Surrogate-model predictions

Q: What does ML-r²SCAN+rVV10 give for C2/m Pt3Si(10-1) on Pnma SrSnO3(001) (remark: this method failed a lab check: work of separation)?
A: The interface separation energy is 1.68 J m-2.

Task: estimate the ML-r²SCAN+rVV10 result for PtSn(10-11)/Hf2Ge(101).
Answer: interface separation energy 3.35 J m-2

Q: What does ML-r²SCAN+rVV10 give for Fm-3m ScS(100) on P-3m1 BaMg2P2(0001) (remark: this method failed a lab check: work of separation)?
A: The interface separation energy is 0.83 J m-2.

Task: estimate the ML-r²SCAN+rVV10 result for Fm-3m TbN(100) on F-43m BN(100).
Answer: interface separation energy 4.44 J m-2

Task: estimate the ML-r²SCAN+rVV10 result for BaH2(001)/cubic GeTe(100).
Answer: interface separation energy 0.63 J m-2

Task: estimate the ML-r²SCAN+rVV10 result for P63/mmc Tl(10-11) on F-43m BeSe(111)A (remark: this method failed a lab check: work of separation).
Answer: interface separation energy 0.54 J m-2

Task: estimate the ML-r²SCAN+rVV10 result for Al(111)/RuGe(100) (remark: this method failed a lab check: work of separation).
Answer: interface separation energy 3.07 J m-2

Q: What does ML-r²SCAN+rVV10 give for Zr5Ge3(10-10)/LaSn3(110)?
A: The interface separation energy is 2.56 J m-2.

Q: What does ML-r²SCAN+rVV10 give for MoGe2(001)/B6As(01-12) (remark: this method failed a lab check: work of separation)?
A: The interface separation energy is 2.5 J m-2.

Q: What does ML-r²SCAN+rVV10 give for the interface between Al(111) and B-terminated MgB2(0001) (remark: this method has passed no lab check, and failed one on pairs that react)?
A: The work of interfacial separation per unit area is 3.74 J m-2.

Task: estimate the ML-r²SCAN+rVV10 result for I41/amd Sn(110) on P6/mmm NdGa2(0001).
Answer: interface separation energy 2.13 J m-2

Q: What does ML-r²SCAN+rVV10 give for VIr3(100)/Na3AgO2(001) (remark: this method failed a lab check: work of separation)?
A: The interface separation energy is 1.99 J m-2.

Q: What does ML-r²SCAN+rVV10 give for Ta2N(10-10)/Nb3Pt(100)?
A: The interface separation energy is 5.38 J m-2.

Q: What does ML-r²SCAN+rVV10 give for Cu6Sn5(001)/PbSe(110) (remark: this method failed a lab check: work of separation)?
A: The interface separation energy is 0.95 J m-2.

Q: What does ML-r²SCAN+rVV10 give for TiIr3(100)/InPO4(001) (remark: this method failed a lab check: work of separation)?
A: The interface separation energy is 2.47 J m-2.

Task: estimate the ML-r²SCAN+rVV10 result for YSe(100)/YPt3(100).
Answer: interface separation energy 3.37 J m-2

Q: What does ML-r²SCAN+rVV10 give for P63/mmc Sr(0001) on Ibam V6Si5(011)?
A: The interface separation energy is 1.84 J m-2.

Q: What does ML-r²SCAN+rVV10 give for C2/m Pt3Si(11-1) on Pm-3m Ti3AlN(100)?
A: The interface separation energy is 4.47 J m-2.

Q: What does ML-r²SCAN+rVV10 give for Zr5Te4(100)/ScAlN2(010) [wurtzite (10-10)] (remark: this method failed a lab check: work of separation)?
A: The interface separation energy is 0.71 J m-2.

Q: What does ML-r²SCAN+rVV10 give for Al4C3(0001)/GaSb(111)A?
A: The interface separation energy is 0.5 J m-2.

Q: What does ML-r²SCAN+rVV10 give for C2/m Ni3Sn4(100) on I41/amd CaCrO4(110) (remark: this method failed a lab check: work of separation)?
A: The interface separation energy is 1.09 J m-2.

Q: What does ML-r²SCAN+rVV10 give for TiSe(10-10)/Au(100)?
A: The interface separation energy is 1.46 J m-2.

Task: estimate the ML-r²SCAN+rVV10 result for Im-3m Cr(100) on Pm-3m RbGeI3(100) (remark: this method failed a lab check: work of separation).
Answer: interface separation energy 1.18 J m-2

Q: What does ML-r²SCAN+rVV10 give for Ta2Se(001)/Cr(100)?
A: The interface separation energy is 1.22 J m-2.

Task: estimate the ML-r²SCAN+rVV10 result for Ni3Si(100)/VFeSb(100) (remark: this method failed a lab check: work of separation).
Answer: interface separation energy 3.96 J m-2

Task: estimate the ML-r²SCAN+rVV10 result for Fd-3m LiGa(110) on Fd-3m ZrW2(110).
Answer: interface separation energy 3.12 J m-2

Q: What does ML-r²SCAN+rVV10 give for ScPt(110)/Ti2GaC(10-10)?
A: The interface separation energy is 1.81 J m-2.

Q: What does ML-r²SCAN+rVV10 give for Pnma PdSi(011) on P42/mnm IrO2(101)?
A: The interface separation energy is 2.82 J m-2.

Task: estimate the ML-r²SCAN+rVV10 result for the interface between Ti(0001) and C54-type TiSi2(001) (remark: this method has passed no lab check, and failed one on pairs that react).
Answer: work of interfacial separation per unit area 4.15 J m-2

Q: What does ML-r²SCAN+rVV10 give for TaSi2(10-10)/In(110)?
A: The interface separation energy is 2.03 J m-2.

Q: What does ML-r²SCAN+rVV10 give for the interface between Al(001) and Sb2O3(100) (remark: this method failed a lab check: a work of adhesion's change between two substrates)?
A: The work of interfacial separation per unit area is 0.27 J m-2.

Task: estimate the ML-r²SCAN+rVV10 result for K2SnCl6(111)/BAs(111)B.
Answer: interface separation energy 1.07 J m-2